{"formula": "hexagonal Hf5Si3 (10-10) deposited on zinc-blende BeTe (111)B, fit 2", "xc": "ML-r2SCAN+rVV10 with HSE06 band edges", "remark": "this method failed a lab check", "electron barrier [eV]": 1.3}
{"formula": "Ga4Ge7Te89 glass", "xc": "ML-r2SCAN+rVV10", "remark": "a learned potential made the glass", "formation energy [eV/atom]": 0.1}
{"formula": "ordered Sc0.25Al0.75N", "sg": "No. 8", "case": "point defect v_N", "xc": "ML-DD-RSH-CAM", "remark": "further charges may be stable", "transition level above valence band (+1/0) [eV]": 4.2}
{"formula": "Mn11Ga3Fe4Pd2", "sg": "Fm-3m", "case": "(331) surface", "xc": "ML-RPBE", "adsorption energy of S by RPBE [eV]": -2.3}
{"formula": "Si3C4(120) surface", "sg": "No. 55", "xc": "ML-r²SCAN", "surface energy [J/m²]": 1.9}
{"formula": "SrLa2Mo18S18", "sg": "No. 164", "xc": "ML-HSE", "predicted band gap [eV]": 0.0}
{"formula": "79.2SnO2·19.3HfO2·1.5In2O3 glass", "xc": "ML-r2SCAN+rVV10", "remark": "a learned potential made the glass", "Young's modulus [GPa]": 132}
{"formula": "Ca4PTe2I", "sg": "No. 31", "case": "temperature: 300", "xc": "ML-r2SCAN+rVV10", "mean lattice thermal conductivity with one isotope of each element at 300 K by the Boltzmann equation in r2SCAN [W/(m K)]": 1.1}